Task: estimate the ML-r2SCAN with HSE06 band edges result for a Li-for-Be substitution in monoclinic Be4Si2SnGeP8 in Cc, No. 9 (remark: further charges may be stable).
Answer: (0/-) CTL above the VBM 0.1 eV

Task: estimate the ML-r2SCAN+rVV10 result for 90.5Nb2O5·9.5HfO2 glass (remark: a learned potential made the glass).
Answer: formation energy per atom -2.9 eV atom⁻¹

Q: What does ML-r²SCAN give for orthorhombic Ca-Ni compound CaNi in Cmcm, No. 63?
A: The bulk modulus K is 46 GPa.

Task: estimate the ML-HSE06 with spin–orbit coupling result for In0.5625Al0.4375As/In0.8125Al0.1875P on InP(001) (remark: this method failed a lab check).
Answer: valence band offset (In0.5625Al0.4375As relative to In0.8125Al0.1875P) 0.3 eV

Task: estimate the ML-r²SCAN result for orthorhombic lead ruthenium oxide PbRu7O16 in Cmmm, No. 65.
Answer: bulk modulus K 229 GPa

Q: What does ML-r2SCAN+rVV10 give for Rh (001) in contact with molybdenum disilicide-type WSi2 (101) (remark: this method failed a lab check)?
A: The interfacial cleavage energy is 5.1 J/m^2.

Task: estimate the ML-r²SCAN result for rhombohedral indium tantalum bromide InTaBr3 in R-3, No. 148.
Answer: enthalpy of formation -0.8 eV atom⁻¹

Q: What does ML-r2SCAN+rVV10 give for a hexagonal Ba-Pd compound BaPd2(10-12) slab in P6/mmm, No. 191?
A: The electron work function is 2.9 eV.

Q: What does ML-r²SCAN give for a trigonal Ti3Fe9SbP3N4(01-11) slab in P-3m1, No. 164?
A: The electron work function is 4.1 eV.

Q: What does ML-r2SCAN+D3 give for amorphous As55S45 (remark: a learned potential made the glass)?
A: The estimated E_gap (excl. tail states) is 1.8 eV.

Q: What does ML-HSE give for Co2BPSe6 in P42nm?
A: The estimated band gap is 1.3 eV.

Q: What does ML-HSE give for the (11-1) surface of Ni7O10 in P2/m (from the bulk band edges)?
A: The ionization potential (IP) is 7.0 eV.

Task: estimate the ML-HSE result for orthorhombic RbMoO2F3 in Imma, No. 74.
Answer: estimated band gap 5.1 eV

Q: What does ML-r2SCAN+rVV10 give for R-3m Pt2Te3(0001) on R3m GeTe(11-20) (remark: this method failed a lab check)?
A: The work of separation (WoS) is 0.4 J/m^2.

Q: What does ML-r2SCAN+rVV10 with HSE06 band edges give for a film of cubic K2O (111) on SiC (111)B [F-43m]?
A: The valence band offset (K2O relative to SiC) is -1.0 eV.

Q: What does ML-r2SCAN+rVV10 with HSE06 band edges give for tetragonal CoSn2 (110) on a hexagonal CdS (10-10) substrate (remark: this method failed a lab check)?
A: The barrier height ΦBn is 0.4 eV.